| compound | symmetry | functional | estimated electronic band gap [eV] |
|---|---|---|---|
| PbAu2Sb | #187 | ML-DFT-r2SCAN | 0.0 |
| FeLi2F5 | #15 | ML-r2SCAN+U | 3.7 |
| W4Y5LaSb2O24 | #3 | ML-DFT-r2SCAN | 2.2 |
| Sc8In3Ni28Ir7 | P42/mnm | ML-DFT-PBEsol | 0.0 |
| Tl2Co(CN)4 | P21/c | ML-DFT-r2SCAN | 1.5 |
| C4H10BrNO3 | #4 | ML-r2SCAN+rVV10 | 5.2 |
| Rh2CsS2 | #139 | ML-DFT-r2SCAN | 0.0 |
| FeV2Zr6Hf4Y17O49 | #1 | ML-r2SCAN0 | 3.4 |
| Mg4ScCa | #216 | ML-DFT-r2SCAN | 0.0 |
| Y2Al4AgOs | I-4 | ML-r2SCAN+rVV10 | 0.0 |
| AlIn5Cu6O12 | #5 | ML-r2SCAN+U | 1.0 |
| Hg2In3S3F7 | #186 | ML-r2SCAN+rVV10 | 2.1 |